{"formula": "ω-Hf", "case": "Se at infinite dilution", "xc": "ML-r²SCAN", "E_sol relative to the pure solute element [eV]": -0.4}
{"formula": "Y13Sc3O24", "sg": "R-3, No. 148", "xc": "ML-r²SCAN", "modulus of rigidity [GPa]": 69}
{"formula": "SrLaNb(010) surface", "sg": "Pnma, No. 62", "xc": "ML-r²SCAN+rVV10", "surface energy σ [J m-2]": 0.7}
{"formula": "FeSn2TaO8", "sg": "Immm", "case": "(010) surface", "xc": "ML-r²SCAN+U", "surface energy σ [J m-2]": 1.1}
{"formula": "CsRbK4P2", "sg": "R-3m, No. 166", "xc": "ML-r²SCAN+rVV10", "effective mass of electrons [m0]": 0.21}
{"formula": "TlLuGeS3", "sg": "P21/m, No. 11", "xc": "ML-r²SCAN", "ε_elec from r2SCAN": 7.7}
{"formula": "P3121 GeO2(10-10) on I-42d CuInSe2(101)", "xc": "ML-r²SCAN+rVV10 with HSE06 band edges", "valence band lineup (GeO2 measured from CuInSe2) [eV]": -3.2}
{"formula": "TaZn2Ga", "sg": "I4/mmm, No. 139", "xc": "ML-r²SCAN", "E_f [eV per atom]": -0.1}
{"formula": "Cu3Ir on amorphous Al2O3", "xc": "ML-r²SCAN", "remark": "a learned potential made the glass", "work per unit area to separate the interface without relaxation [J m-2]": 1.3}
{"formula": "La2O2Se", "sg": "P-3m1, No. 164", "case": "F_O center, growth conditions giving the lowest defect formation energy", "xc": "ML-r²SCAN with HSE06 band edges", "remark": "further charges may be stable", "defect formation energy E^f for a mid-gap Fermi level [eV]": -0.9}
{"formula": "Sr14Al8Pd21Pt4", "sg": "P21, No. 4", "xc": "ML-r²SCAN", "E_f [eV per atom]": -0.8}
{"formula": "monolayer WSSe (S side down) on Ti2CCl2", "xc": "ML-r²SCAN+rVV10 with HSE06 band edges", "remark": "this method failed a lab check", "electron barrier height [eV]": 0.7}
{"formula": "C8H8BrNO4S", "sg": "P-1, No. 2", "xc": "ML-r²SCAN+rVV10", "effective mass of electrons [m0]": 7}
{"formula": "ZnCu4Ag2S8", "sg": "I-4, No. 82", "xc": "ML-r²SCAN", "B0 [GPa]": 79}
{"formula": "Tl(0001)/VC(001)", "xc": "ML-r²SCAN+rVV10", "remark": "this method failed a lab check", "ideal work of separation (W_sep) [J m-2]": 1.0}
{"formula": "Cu2H24C33N12", "sg": "Ibam, No. 72", "xc": "ML-r²SCAN+rVV10", "B0 [GPa]": 19}
{"formula": "NH4SbO2(10-2) surface", "sg": "P21/c, No. 14", "case": "from the bulk band edges", "xc": "ML-r²SCAN+rVV10", "E_vac − E_VBM [eV]": 5.2}
{"formula": "Te", "sg": "P63/mmc, No. 194", "case": "Zn at infinite dilution", "xc": "ML-r²SCAN+rVV10", "E_sol relative to the pure solute element [eV]": -0.2}
{"formula": "Ru6Al5As", "sg": "Immm", "case": "(001) surface", "xc": "an ML model of the study of adsorption in HSE06 (starting from r²SCAN's structures)", "HSE06 ΔE_ads(H) [eV]": -0.7}
{"formula": "La3SnO(010) surface", "sg": "Cmmm, No. 65", "xc": "ML-r²SCAN+rVV10", "electron work function [eV]": 2.8}
{"formula": "SiO2-La2O3-TiO2 glass (molar ratio 59.7:29.9:10.4)", "xc": "an ML model of a learned potential", "specific mass [g/cm3]": 4.5}
{"formula": "Cu5InAu6", "sg": "Immm, No. 71", "xc": "ML-r²SCAN", "plasma energy [eV]": 7.9}
{"formula": "Hf0.97Mg0.03O0.79N0.79 glass", "xc": "ML-r²SCAN with HSE06's shift", "remark": "a learned potential made the glass; this method failed a lab check", "estimated Tauc band gap [eV]": 3.2}
{"formula": "Pb(001)/CeO2(110)", "xc": "ML-r²SCAN+rVV10 with HSE06 band edges", "electron barrier height [eV]": 0.9}